trigonal Zr₆VIn₂MoPt in P3m1, #156 by ML-r2SCAN -> plasma energy 2.06 eV
triclinic Sr₃CaSc₃TiGe₄ in P1, #1 by ML-r2SCAN -> plasma energy 0.94 eV
Ca2La11Co5As2 in C2/m by ML-r2SCAN -> plasma energy 1.57 eV
tetragonal Ti₄GeSb in I4mm, #107 by ML-r2SCAN -> plasma energy 2.51 eV
Al15FeTc2Rh18 in P4/nmm by ML-r2SCAN -> plasma energy 3.07 eV
tetragonal Y₂AlCSb in P4/mmm, #123 by ML-r2SCAN -> plasma energy 3.73 eV
orthorhombic NbTaPt₄ in Pmmm, #47 by ML-r2SCAN -> plasma energy 5.78 eV
trigonal MnIrTeO₆ in P3̄1c, #163 by ML-r2SCAN -> plasma energy 1.07 eV